Compound  Space group  Method  Result
LaPdCd₄  #63  ML-r2SCAN  interband imaginary permittivity ε″ at 2 eV 13.4
Sr2Fe3P6TeO24  R3  ML-r2SCAN+U shifted to the HSE06 gap  estimated onset energy in excess of the band gap Eg 0.129 eV